Machine-learning estimates, not calculations

[estimated r2SCAN+rVV10] pyrite-type PdSb2(110) deposited on cubic RbCaF3(110) (remark: this method failed a lab check: work of separation): work of separation = 0.57 J m⁻²
[estimated r2SCAN+rVV10] film of Pt(001) on ScN(001) (rock salt structure) (remark: this method failed its lab check): work of separation = 2.2 J m⁻²